Machine-learning estimates, not calculations

estimated r2SCAN+rVV10 predicts that orthorhombic PtGe(101) on a rhombohedral InF<sub>3</sub>(10-11) substrate (remark: this method failed a lab check: work of separation) has a work of separation of 0.7 J/m².
estimated r2SCAN+rVV10 gives P63/mcm Zr5Ge3(10-10) on P31c Si3N4(10-10) (remark: this method failed a lab check: work of separation) a work of separation of 3.8 J/m².
estimated r2SCAN+rVV10 gives hexagonal Ta<sub>5</sub>N<sub>6</sub>(0001) on an orthorhombic Ag<sub>3</sub>Sn(100) substrate a work of separation of 2.2 J/m².
estimated r2SCAN+rVV10 gives P63/mcm Zr5Si3(0001) on P63/mmc SrIn2P2(0001) (remark: this method failed a lab check: work of separation) a work of separation of 2.5 J/m².
estimated r2SCAN+rVV10 gives hexagonal Tb(10-11) on an AuCu3-type TmIn<sub>3</sub>(110) substrate a work of separation of 2.5 J/m².
estimated r2SCAN+rVV10 predicts that P-62m CaP(10-10) on P-4m2 AlInP2(100) [zincblende (110)] has a work of separation of 1.2 J/m².
estimated r2SCAN+rVV10 gives cubic Na<sub>2</sub>Se(110) on an α-BiNbO<sub>4</sub>(110) substrate a work of separation of 1 J/m².
estimated r2SCAN+rVV10 gives orthorhombic Y<sub>4</sub>C<sub>5</sub>(110) on a rhombohedral InSe(0001) substrate (remark: this method failed a lab check: work of separation) a work of separation of 0.9 J/m².
estimated r2SCAN+rVV10 gives hexagonal ZnO(0001)B on a cubic ScPtSb(110) substrate a work of separation of 1.8 J/m².
estimated r2SCAN+rVV10 gives monoclinic HfS<sub>3</sub>(001) on a rhombohedral MgTiO<sub>3</sub>(01-12) substrate a work of separation of 0.4 J/m².
estimated r2SCAN+rVV10 predicts that antifluorite Rh<sub>2</sub>P(100) on a β-ZrMo<sub>2</sub>O<sub>8</sub>(001) substrate (remark: this method failed a lab check: work of separation) has a work of separation of 1.5 J/m².
estimated r2SCAN+rVV10 predicts that tetragonal Ti<sub>4</sub>O<sub>5</sub>(101) on a hexagonal PtSn(10-11) substrate has a work of separation of 3.3 J/m².